Estimates from a network trained on simulations for real and hypothetical materials (not simulated directly).

Ca35.4Si13.1O31.4N20.1 glass | ML-r2SCAN meta-GGA (remark: a learned potential made the glass) | static relative permittivity: 13.7
In17.3Al11.4Ge4.4W3.7O63.1 glass | ML-r2SCAN meta-GGA (remark: a learned potential made the glass) | static relative permittivity: 12.7
antimony-sulfur glass (45 at.% Sb and 55 at.% S) | ML-r2SCAN meta-GGA (remark: a learned potential made the glass) | static relative permittivity: 19.8
Ta17.9Pb8.8P4.2Ge1.6O67.4 glass | ML-r2SCAN meta-GGA (remark: a learned potential made the glass) | static relative permittivity: 16.9